Estimated by a model fitted to DFT

{"formula": "Pm-3m LaPd3(110) grown on Fm-3m Al(111)", "xc": "ML-estimated r²SCAN+rVV10", "work of separation [J m-2]": 3.39}
{"formula": "P6_3/mmc Ti2AlN(0001) grown on Pna2_1 MgSiN2(120)", "xc": "ML-estimated r²SCAN+rVV10", "remark": "this method failed a lab check: work of separation", "work of separation [J m-2]": 3.56}
{"formula": "P-3m1 SrMg2As2(0001) on Fm-3m AgCl(100)", "xc": "ML-estimated r²SCAN+rVV10", "work of separation [J m-2]": 1.07}
{"formula": "P-3m1 Ge2Sb2Te5(0001) grown on R-3m YOF(0001)", "xc": "ML-estimated r²SCAN+rVV10", "work of separation [J m-2]": 0.25}
{"formula": "P6/mmm AlB2(10-11) grown on Im-3m Cr(110)", "xc": "ML-estimated r²SCAN+rVV10", "work of separation [J m-2]": 4.43}
{"formula": "Pm-3m TbMg(111) grown on R-3 La4Ti3O12(01-12)", "xc": "ML-estimated r²SCAN+rVV10", "remark": "this method failed a lab check: work of separation", "work of separation [J m-2]": 2.04}
{"formula": "Pnma SnS(100) grown on I4/mmm Ca4As2O(101)", "xc": "ML-estimated r²SCAN+rVV10", "work of separation [J m-2]": 0.77}
{"formula": "C2/m Ni3Sn4(001) grown on Pnnm CuSe2(001)", "xc": "ML-estimated r²SCAN+rVV10", "work of separation [J m-2]": 1.37}
{"formula": "P42/mnm RuO2(100) on P-43m Cu3VSe4(110)", "xc": "ML-estimated r²SCAN+rVV10", "remark": "this method failed a lab check: work of separation", "work of separation [J m-2]": 1.04}
{"formula": "I4/mcm Ir3Si(101) grown on P4_2/mnm IrO2(110)", "xc": "ML-estimated r²SCAN+rVV10", "work of separation [J m-2]": 2.47}
{"formula": "R-3m LiCoO2(10-14) grown on R-3 La4Ti3O12(10-14)", "xc": "ML-estimated r²SCAN+rVV10", "work of separation [J m-2]": 0.97}
{"formula": "P6_222 NbSi2(0001) grown on R-3m PtTe(0001)", "xc": "ML-estimated r²SCAN+rVV10", "work of separation [J m-2]": 1.39}